| Formula | Symmetry | Theory | Refractive index perpendicular to the c axis at 589 nm |
|---|---|---|---|
| SnK3Cl6 | R-3, #148 | ML-r2SCAN+rVV10 shifted to the HSE06 gap | 1.75 |
| Cs12Nb3Zn8Sb3Se10S9 | R3m | ML-r2SCAN+rVV10 shifted to the HSE06 gap | 2.61 |
| Pb12VZrO16 | I4/mmm, #139 | ML-r2SCAN+U shifted to the HSE06 gap | 2.50 |
| La2Mg2SbPO2 | P4mm | ML-r2SCAN shifted to the HSE06 gap | 3.16 |
| NiSrGeTeO6 | R-3, #148 | ML-r2SCAN shifted to the HSE06 gap | 2.10 |
| YAcH2SO | R-3, #148 | ML-r2SCAN shifted to the HSE06 gap | 2.32 |
| AlNiHgF6 | P42nm, #102 | ML-r2SCAN+U shifted to the HSE06 gap | 1.65 |
| Ga7Fe3O13Cl | R3c, #161 | ML-r2SCAN+U shifted to the HSE06 gap | 1.95 |
| Cs2KCoBr6 | P-3m1 | ML-r2SCAN+rVV10 shifted to the HSE06 gap | 1.96 |
| Ba3Ge2O7 | I4/mmm, #139 | ML-r2SCAN shifted to the HSE06 gap | 2.06 |
| Ga2CoSe4 | P-42m, #111 | ML-r2SCAN shifted to the HSE06 gap | 2.86 |
| PdZn2S4 | P4122, #91 | ML-r2SCAN shifted to the HSE06 gap | 4.00 |
| Rb2FrSbTe4 | I-42m, #121 | ML-r2SCAN+rVV10 shifted to the HSE06 gap | 2.84 |
| ZnNa4F6 | R-3c, #167 | ML-r2SCAN shifted to the HSE06 gap | 1.40 |
| AuGdSe2 | R-3m, #166 | ML-r2SCAN+rVV10 shifted to the HSE06 gap | 2.55 |
| HfRh2Sr4O9 | P321, #150 | ML-r2SCAN shifted to the HSE06 gap | 2.02 |